Learned estimates of DFT results (not first-principles results):

Task: estimate the ML-r2SCAN+U result for BeO₆Sc₂Ti (No. 29).
Answer: shear modulus of elasticity 89 GPa